Estimates from a network trained on simulations for known or invented materials (not calculations):

Calculations on cubic GaV5Yb4O16 [Fd-3m] with ML-r2SCAN+U yield a modulus of elasticity in shear of 100 GPa.